# Output of a DFT surrogate for real and hypothetical materials (not simulated directly)

| compound | symmetry | case | theory | E_m [eV] |
|---|---|---|---|---|
| In₅S₆ | C2/m | S diffusion via vacancies, path: the easiest | ML-r²SCAN+rVV10 on a learned potential's paths | 1.38 |
| MgPd₈ | I4/mmm | Pd diffusion via vacancies, path: the easiest | ML-r²SCAN on a learned potential's paths | 1.00 |
| CaTe2 | Pa-3 | Te migration by the vacancy mechanism, charge: -2, path: the easiest | ML-HSE06 on a learned potential's paths | 0.65 |
| HfNiAg | P6̄2m | interstitial Ag (Agᵢ) diffusion, path: the easiest | ML-r²SCAN on a learned potential's paths | 0.12 |
| ScSiTe | P4/nmm | interstitial Si (Siᵢ) diffusion, path: the easiest | ML-r²SCAN on a learned potential's paths | 0.44 |
| MgFeO₂ | P2₁/c | Mg diffusion via vacancies, ion charge: 2, path: the easiest | ML-HSE06 on a learned potential's paths | 1.41 |
| calcium metasilicate | C2/c | Si diffusion via vacancies, ion charge: 3, path: the easiest | ML-HSE06 on a learned potential's paths | 1.46 |
| Gd4Er2Si6O21 | Immm | Gd migration by the vacancy mechanism, charge: 3, path: the easiest | ML-HSE06 on a learned potential's paths | 2.64 |
| Sc2Hf2O7 | Fd-3m | Sc migration by the vacancy mechanism, charge: 3, path: the easiest | ML-r²SCAN on a learned potential's paths | 1.98 |
| C₁₇H₁₇N₃O₃ | P1̄ | H diffusion via vacancies, ion charge: 2, path: the easiest | ML-r²SCAN on a learned potential's paths | 0.71 |
| Al₅Ga₁₅Sb₁₂P₈ | P4̄3m | interstitial Al (Alᵢ) diffusion, ion charge: 3, path: the easiest | ML-r²SCAN+rVV10 on a learned potential's paths | 0.90 |
| C₈H₂Cu₂N₁₂O | C2/c | interstitial C (Cᵢ) diffusion, ion charge: 2, path: the easiest | ML-HSE06 on a learned potential's paths | 0.87 |